# Surrogate-model predictions for real and hypothetical materials (not first-principles results)

crystal; symmetry; case; functional; E_vac − E_VBM [eV]
Ge1 In2 Mg1 N4; I-42m; (102) face, from the bulk band edges; ML-hybrid DFT (HSE06); 6.0
Ga1 Na1 O3 Sr1; P21/c; (011) face, from the bulk band edges; ML-DFT (r2SCAN); 4.9